ML estimates (not simulated directly).

[ML-r²SCAN+rVV10 shifted to the HSE06 gap] tetragonal HoNp₃SI₁₃ [I4₁/amd]: long-wavelength birefringence = 0.12
[ML-r²SCAN+rVV10 shifted to the HSE06 gap] orthorhombic Hf₂H₃N₃O₅SNi₂ [Pnma]: long-wavelength birefringence = 0.07
[ML-r²SCAN shifted to the HSE06 gap with spin–orbit coupling] Rb2BrClF8 [Ima2]: long-wavelength birefringence = 0.26
[ML-r²SCAN+rVV10 shifted to the HSE06 gap] K4PdP2S8 [P-1]: long-wavelength birefringence = 0.24
[ML-r²SCAN+rVV10 shifted to the HSE06 gap] monoclinic C₈H₂₀N₂CrO₆ [P2₁/c]: long-wavelength birefringence = 0.04
[ML-r²SCAN shifted to the HSE06 gap] triclinic RbCrUO₆(BrO₃) [P1̄]: long-wavelength birefringence = 0.10
[ML-r²SCAN shifted to the HSE06 gap] tetragonal Zr₂Pd₂InBi [I4̄2d]: long-wavelength birefringence = 0.018
[ML-r²SCAN+rVV10 shifted to the HSE06 gap] Be3Zn8Si7Te4Se14 [Pm]: long-wavelength birefringence = 0.13
[ML-r²SCAN shifted to the HSE06 gap] monoclinic In₂TeO₆ [P2₁]: long-wavelength birefringence = 0.04
[ML-r²SCAN+U shifted to the HSE06 gap] triclinic ZrY₄(PO₄)₄ [P1̄]: long-wavelength birefringence = 0.06
[ML-r²SCAN shifted to the HSE06 gap] monoclinic Fr₂RaNb₂O₇ [C2/m]: long-wavelength birefringence = 0.07
[ML-r²SCAN+rVV10 shifted to the HSE06 gap] monoclinic C₃H₉F₂CuTaO₂ [P2₁/c]: long-wavelength birefringence = 0.05
[ML-r²SCAN+rVV10 shifted to the HSE06 gap] monoclinic C₈H₁₂N₆GeO₆ [P2₁/c]: long-wavelength birefringence = 0.25
[ML-r²SCAN shifted to the HSE06 gap] LiYTiO4 [Pnma]: long-wavelength birefringence = 0.05
[ML-r²SCAN shifted to the HSE06 gap] YAgGeS3 [Cmcm]: long-wavelength birefringence = 0.21
[ML-r²SCAN+rVV10 shifted to the HSE06 gap] rhombohedral NaLa₆OsI₁₂ [R3̄]: long-wavelength birefringence = 0.09
[ML-r²SCAN shifted to the HSE06 gap] monoclinic AcErTe₃ [P2₁/m]: long-wavelength birefringence = 0.06
[ML-r²SCAN+rVV10 shifted to the HSE06 gap] orthorhombic GeS [Pnma]: long-wavelength birefringence = 0.15
[ML-r²SCAN shifted to the HSE06 gap] tetragonal Li₂MgSnSe₄ [I4̄]: long-wavelength birefringence = 0.013
[ML-r²SCAN shifted to the HSE06 gap] orthorhombic PuZr₂V₂O₁₁ [Amm2]: long-wavelength birefringence = 0.10
[ML-r²SCAN+rVV10 shifted to the HSE06 gap] tetragonal Tl₂HgBr₂F₂ [I4/mmm]: long-wavelength birefringence = 0.18
[ML-r²SCAN+U shifted to the HSE06 gap] orthorhombic AlFe₈BP₉O₃₅ [Pna2₁]: long-wavelength birefringence = 0.03
[ML-r²SCAN+rVV10 shifted to the HSE06 gap] monoclinic MoO₂F₂ [Cc]: long-wavelength birefringence = 0.25
[ML-r²SCAN shifted to the HSE06 gap] trigonal SrMgSi₂F₁₂ [P3̄]: long-wavelength birefringence = 0.0025